At the ML-HSE06+SOC level, GaSb₀.₃₁₂₅As₀.₆₈₇₅/Ga₀.₈₇₅Al₀.₁₂₅As on In₀.₈₁₂₅Ga₀.₁₈₇₅P(001) (remark: this method failed a lab check) shows a conduction band offset ΔEc (positive if lower in GaAs₀.₆₈₇₅Sb₀.₃₁₂₅) of -0.01 eV.

At the ML-HSE06+SOC level, Ga₀.₆₂₅In₀.₃₇₅As/In₀.₁₂₅Al₀.₈₇₅As₀.₆₈₇₅Sb₀.₃₁₂₅ on GaSb(001) (remark: this method failed a lab check) shows a conduction band offset ΔEc (positive if lower in In₀.₃₇₅Ga₀.₆₂₅As) of 0.97 eV.

At the ML-HSE06+SOC level, In₀.₄₃₇₅Ga₀.₅₆₂₅As₀.₉₃₇₅Sb₀.₀₆₂₅/In₀.₇₅Al₀.₁₈₇₅Ga₀.₀₆₂₅As₀.₇₅Sb₀.₂₅ on InP(001) (remark: this method failed a lab check) shows a conduction band offset ΔEc (positive if lower in In₀.₄₃₇₅Ga₀.₅₆₂₅As₀.₉₃₇₅Sb₀.₀₆₂₅) of 0.16 eV.

According to ML-HSE06+SOC, MgS/In₀.₅Al₀.₅As₀.₇₅Sb₀.₂₅ on GaSb(001) (remark: this method failed a lab check) has a conduction band offset ΔEc (positive if lower in MgS) of -0.57 eV.

According to ML-HSE06+SOC, In0.5625Al0.4375As0.375Sb0.625/AlAs0.5Sb0.5 on GaSb(001) (remark: this method failed a lab check) has a conduction band offset ΔEc (positive if lower in In₀.₅₆₂₅Al₀.₄₃₇₅As₀.₃₇₅Sb₀.₆₂₅) of 0.17 eV.

According to ML-HSE06+SOC, GaSb/Cd₀.₈₇₅Mg₀.₁₂₅S₀.₈₁₂₅Te₀.₁₈₇₅ on InP(001) (remark: this method failed a lab check) has a conduction band offset ΔEc (positive if lower in GaSb) of -0.69 eV.

According to ML-HSE06+SOC, Ga₀.₁₂₅Al₀.₈₇₅N/InN on GaN(0001) (remark: this method failed a lab check) has a conduction band offset ΔEc (positive if lower in Al₀.₈₇₅Ga₀.₁₂₅N) of -1.58 eV.

According to ML-HSE06+SOC, AlAs/Si0.375Ge0.625 on Si0.25Ge0.75(001) (remark: this method failed a lab check) has a conduction band offset ΔEc (positive if lower in AlAs) of -0.02 eV.

According to ML-HSE06+SOC, InAs/In₀.₀₆₂₅Al₀.₆₈₇₅Ga₀.₂₅As₀.₁₈₇₅Sb₀.₈₁₂₅ on GaSb(001) (remark: this method failed a lab check) has a conduction band offset ΔEc (positive if lower in InAs) of 1.35 eV.

At the ML-HSE06+SOC level, Ga₀.₅₆₂₅Al₀.₄₃₇₅N/Al₀.₈₁₂₅In₀.₁₈₇₅N on In₀.₁₈₇₅Al₀.₈₁₂₅N(0001) (remark: this method failed a lab check) shows a conduction band offset ΔEc (positive if lower in Al₀.₄₃₇₅Ga₀.₅₆₂₅N) of -0.18 eV.

According to ML-HSE06+SOC, In₀.₁₈₇₅Ga₀.₈₁₂₅As₀.₉₃₇₅P₀.₀₆₂₅/Zn₀.₅Hg₀.₅Te on InAs₀.₆₈₇₅P₀.₃₁₂₅(001) (remark: this method failed a lab check) has a conduction band offset ΔEc (positive if lower in In₀.₁₈₇₅Ga₀.₈₁₂₅As₀.₉₃₇₅P₀.₀₆₂₅) of 0.50 eV.

At the ML-HSE06+SOC level, Si/GaAs on Ge(110) (remark: this method failed a lab check) shows a conduction band offset ΔEc (positive if lower in Si) of 0.39 eV.

According to ML-HSE06+SOC, In0.6875Al0.25Ga0.0625As/Al0.1875Ga0.8125Sb on In0.535Al0.465As(110) (remark: this method failed a lab check) has a conduction band offset ΔEc (positive if lower in In₀.₆₈₇₅Al₀.₂₅Ga₀.₀₆₂₅As) of 0.54 eV.

According to ML-HSE06+SOC, Ga₀.₁₈₇₅In₀.₈₁₂₅As/AlSb₀.₇₅P₀.₂₅ on InP(110) (remark: this method failed a lab check) has a conduction band offset ΔEc (positive if lower in In₀.₈₁₂₅Ga₀.₁₈₇₅As) of 0.79 eV.

At the ML-HSE06+SOC level, Hg₀.₁₈₇₅Zn₀.₆₈₇₅Cd₀.₁₂₅Se/Ga₀.₉₃₇₅Al₀.₀₆₂₅As on GaAs(001) (remark: this method failed a lab check) shows a conduction band offset ΔEc (positive if lower in Hg₀.₁₈₇₅Zn₀.₆₈₇₅Cd₀.₁₂₅Se) of 0.42 eV.

At the ML-HSE06+SOC level, In0.125Al0.875P/In0.5625Ga0.4375P on GaAs(001) (remark: this method failed a lab check) shows a conduction band offset ΔEc (positive if lower in In₀.₁₂₅Al₀.₈₇₅P) of 0.27 eV.